Estimates, from a fitted model

# ML-estimated band gap energy [electron volts]; ML-estimated microhardness [gigapascals]
Cs3Nb2InSe11: 1.50 1.35
SrCu2SnSe4 (copper strontium tin selenide): 1.59 2.01
Cs6RbSe3I7Br12: 1.78 0.68
Cd0.8Hg0.2Rh2S4: 1.24 4.26
Na3Ga3As4: 1.24 2.84
Bi1.2Sb0.8Te3: 0.15 0.80
CdGaInSe4: 2.12 2.06
Sr9Mn3Sb10N22: 1.52 6.2
Mg0.97Ga1.88Mn0.1O4: 4.39 11.6
Ba3CdIrO6: 0.78 6.2
Lu0.7Pr0.3VO4: 3.49 6.7
GaSb2Te3: 0.56 0.91
Fe0.15Pb0.85O: 1.84 2.25
Cs2NaScBr6: 4.31 0.88
CsScZnSe3: 2.11 1.99
BaTl4Se3: 1.16 0.77